Q: What does ML-r²SCAN+rVV10 with HSE06 band edges give for NbAs(101) on zinc-blende BN(100) (remark: this method failed a lab check)?
A: The electron Schottky barrier is 3.33 eV.

Task: estimate the ML-DFT-HSE06 result for the (10-10) surface of Zn3Si6O12N2 (P-3) (from the bulk band edges).
Answer: valence band maximum below the vacuum level 8.48 eV

Q: What does ML-DFT-r2SCAN give for calcium dibromide (P4/n)?
A: The incompressibility is 22.0 GPa.

Q: What does ML-r²SCAN+rVV10 give for the (0001) surface of Bi2BaO4 (R-3m)?
A: The valence band maximum below the vacuum level is 4.56 eV.

Task: estimate the ML-r²SCAN with HSE06 band edges result for nitrogen incorporated on the carbon sublattice (N_C) in tetraboron carbide (R-3m) (remark: further charges may be stable).
Answer: ε(1+/0) − E_v 1.53 eV

Task: estimate the ML-DFT-r2SCAN result for the (110) surface of La4IrIn3 (P4/mmm).
Answer: fluorine adsorption energy calculated with the r²SCAN functional -2.68 eV

Task: estimate the ML-DFT-r2SCAN result for the (10-14) surface of NaFeGe (R-3m).
Answer: work function φ 3.41 eV

Q: What does ML-r²SCAN+rVV10 give for Zr2N2S(0001)/GdNbO4(010) (remark: this method failed a lab check)?
A: The interfacial work of separation is 1.44 J/m^2.

Q: What does ML-RPBE give for the (0001) surface of YIn3 (R-3m)?
A: The E_ads(N) from RPBE is -0.17 eV.

Q: What does ML-DFT-r2SCAN give for Th2P8Pt3N16 (Pmn21)?
A: The effective mass of electrons is 1.36 m₀.

Q: What does ML-DFT-r2SCAN give for a neutral sulfur-site vacancy (V_S) in NaAg2SbS4 (I-42m) (S-rich regime)?
A: The formation energy E_f is 0.90 eV.

Q: What does ML-r²SCAN+rVV10 give for amorphous Hf61Y24Si15 oxide (remark: a learned potential made the glass)?
A: The modulus of elasticity is 128 GPa.

Q: What does ML-DFT-r2SCAN give for a dilute Rh solute in Ti (P63/mmc)?
A: The enthalpy of solution from the pure element is -0.89 eV.

Q: What does ML-DFT-r2SCAN give for ZnAlGa6 (P4/mmm)?
A: The predicted VBM–CBM gap is 0.00 eV.

Task: estimate the ML-r²SCAN+rVV10 result for the (105) surface of LiHf (P4/mmm).
Answer: work function φ 3.49 eV

Q: What does ML-DFT-r2SCAN give for Pa2Si2O9 (Pmmn) (remark: without LO-TO splitting)?
A: The highest Γ-point phonon frequency is 1081 1/cm.

Q: What does ML-r²SCAN+rVV10 give for P6/mmm VB2(10-11) on R-3m GeSb2Te4(0001) (remark: this method failed a lab check)?
A: The interfacial work of separation is 0.65 J/m^2.

Q: What does ML-DFT-r2SCAN give for Y4Si2PO8Cl (P21/m)?
A: The hole effective mass is 2.28 m₀.

Q: What does ML-r²SCAN+rVV10 give for a-(In2O3)0.341(SnO2)0.374(Al2O3)0.179(Ga2O3)0.106 (remark: a learned potential made the glass)?
A: The modulus of elasticity is 121 GPa.

Task: estimate the ML-DFT-HSE06 result for nitrogen incorporated on the arsenic sublattice (N_As) in Sr4SbAsO (I4mm) (remark: further charges may be stable).
Answer: ε(1+/0) − E_v 0.25 eV

Q: What does ML-r²SCAN+rVV10 give for Pd7Se2(001)/AgCl(110), fit 3 (remark: this method failed a lab check)?
A: The interfacial work of separation is 1.31 J/m^2.

Task: estimate the ML-r²SCAN and r²SCAN+rVV10 result for Mg3AlSb3 (P213).
Answer: static k value 23.8

Task: estimate the ML-HSE06+D3 result for ZrSc7Ga3Te3S2 (P-31m).
Answer: E_form -1.26 eV atom⁻¹

Task: estimate the ML-HSE06 with spin–orbit coupling result for the junction between CdSe0.125S0.875 and Cd0.9375Hg0.0625Se on AlAs0.125Sb0.875(001) (remark: this method failed a lab check).
Answer: conduction-band offset (Hg0.0625Cd0.9375Se minus CdS0.875Se0.125) -0.21 eV